Machine-learning estimates, not calculations

Task: estimate the surrogate HSE06 result for As on O's site next to Ba on Zr's site in monoclinic ZrO2 (P21/c).
Answer: complex binding energy (neutral pair from neutral constituents, isolated defects minus complex) 3.36 eV

Task: estimate the surrogate HSE06 result for the complex formed by a vanadium interstitial defect and a manganese interstitial defect in c-elemental silicon.
Answer: complex binding energy (neutral pair from neutral constituents, isolated defects minus complex) 1.29 eV

Q: What does estimated HSE06 give for interstitial Na next to interstitial Na in alpha-Al2O3 (R-3c)?
A: The complex binding energy (neutral pair from neutral constituents, isolated defects minus complex) is 2.13 eV.

Q: What does estimated HSE06 give for the complex formed by a copper atom occupying a gallium lattice site and a cadmium atom occupying a gallium lattice site (CuGa–CdGa) in wurtzite gallium mononitride (P6₃mc, hexagonal)?
A: The complex binding energy (n-type limit, EF = Ec, isolated defects minus complex) is -0.9 eV.

Q: What does estimated HSE06 give for the complex formed by a hydrogen interstitial defect and a beryllium atom occupying a hafnium lattice site (Hᵢ–Be_{Hf}) in monoclinic hafnium(IV) oxide (P2₁/c, monoclinic)?
A: The complex binding energy ((Be_{Hf}–Hᵢ)[-3] from Be_{Hf}[-2] + Hᵢ[-1], isolated defects minus complex) is 0.02 eV.

Q: What does estimated HSE06 give for the complex formed by a copper interstitial defect and a fluorine atom occupying an oxygen lattice site (Cuᵢ–F_{O}) in beta-gallium sesquioxide?
A: The complex binding energy (Fermi level at the host's own trapped hole's level, isolated defects minus complex) is -0.77 eV.

Q: What does surrogate HSE06 give for the complex formed by a fluorine interstitial defect and a fluorine interstitial defect (Fᵢ–Fᵢ) in zinc-blende carborundum?
A: The complex binding energy ((Fᵢ–Fᵢ)[-2] from Fᵢ[-1] + Fᵢ[-1], isolated defects minus complex) is -0.26 eV.

Q: What does ML-predicted HSE06 give for the complex formed by an oxygen atom occupying a nitrogen lattice site and a lithium atom occupying a boron lattice site (ON–LiB) in c-boron nitride?
A: The complex binding energy ((Li_{B}–O_{N})[-1] from Li_{B}[-2] + O_{N}[+1], isolated defects minus complex) is 3.14 eV.